All values below are estimates from a machine-learned model of what the named method would give, not calculations or measurements. Some random noise has been added.

The ML-HSE06 defect-pair binding energy (all species neutral, positive for attraction) for the Cr-on-Si substitution directly beside an extra Ta atom between lattice sites in Si is 2.6 eV.
In the ML-HSE06 description of a vacant site bordered by two Be and two C in substitutional positions in germanium, the overall cluster binding energy (all species neutral, positive when more stable than the fully separated parts) is about 1.4 eV.
The ML-r2SCAN+rVV10 prediction for the relaxed adhesion energy (work per area to split the interface, minimized over which surface keeps the impurity) of W(110) deposited over a sheet density of 9.9e14 O atoms per cm² on Mn5Si3-type Ti5Si3(10-10) (remark: this method has passed no lab check, and failed one on pairs that react) is 1.9 J/m².
For Cu(001) deposited over a sheet density of 2.1e14 Mn atoms per cm² on TaN(001) (rock salt structure) (remark: not checked against measurements), ML-r2SCAN gives the interfacial work of separation (both surfaces relaxed, impurity retained by the one that binds it more strongly) as about 2.6 J/m².
Our ML-HSE06 estimate of the complex binding energy (sum of the two neutral formation energies minus that of the neutral pair) for Cd substituting for Ge adjacent to the S interstitial in SiGe, ordered as zinc blende (the real alloy is random) is 1.70 eV.
Within the ML-r2SCAN approximation, the interface segregation energy for Ta5Si3 on Si(111) with B occupying one Si site at the interface (remark: an idealized interface) takes the value about -0.45 eV.
If ML-r2SCAN is used for the Ni(001)-on-O-ended PtCoO2(0001) (delafossite structure) interface carrying C impurities at 1.0e15 cm⁻² (remark: not checked against measurements), the resulting relaxed work of separation is 1.45 J/m².
Result for the W(110)/Ta-ended TaN(0001) (tungsten carbide structure) interface with 1.2e15 atoms/cm² of Cl (remark: not checked against measurements), ML-r2SCAN level, work of separation (relaxed separated slabs minus the joined interface, per unit area, with the impurity on its preferred side): 0.79 J/m2.
Turning to Mn occupying one Si site and one O atom in place of a host Si atom on neighbouring sites in Si (Fd-3m), the ML-HSE06 binding energy (neutral pair relative to its separate neutral parts, positive if bound) amounts to 1.6 eV.
We report the ML-HSE06 pair binding energy (neutral charge states, negative if unbound) for a pair of adjacent defects in Hf0.5Zr0.5O2 in hafnia's polar orthorhombic form, with Hf and Zr in alternate (001) planes comprising the Hf monovacancy and Re occupying one Hf site as 2.62 eV.
At the ML-r2SCAN level, the work of separation (relaxed separated slabs minus the joined interface, per unit area, with the impurity on its preferred side) for the RuAl(110)/IrO2(110) (rutile structure) boundary decorated with Cl at an areal density of 13.3 nm^-2 (remark: not checked against measurements) is about 1.55 J/m².
The ML-HSE06 trapping energy (energy released when the neutral cluster binds one more neutral interstitial) for an interstitial Pt atom held at the P2V cluster in Ge is 4.5 eV.
